{"compound": "Dy3 Os1 S7", "space_group": "#20", "method": "ML-r²SCAN shifted to the HSE06 gap", "long-wavelength refractive index": 3.07}
{"compound": "As2 Cs2 O6 Sn1", "space_group": "#164", "method": "ML-r²SCAN shifted to the HSE06 gap", "long-wavelength refractive index": 1.84}
{"compound": "O9 P2 Se2", "space_group": "#9", "method": "ML-r²SCAN shifted to the HSE06 gap", "long-wavelength refractive index": 1.98}
{"compound": "La5 N10 Sc3 Y2", "space_group": "#24", "method": "ML-r²SCAN shifted to the HSE06 gap", "long-wavelength refractive index": 2.91}